formula, space group, case, method, remark, result
Tl2Ca2O5, Cmcm, -, ML-r²SCAN, without LO-TO splitting, ω_max(Γ) 562 1/cm
orthorhombic Fe1 O5 Sr2 Tl1, "Cmc2₁, orthorhombic", (110) face, ML-r2SCAN+U, -, surface formation energy 0.9 J m-2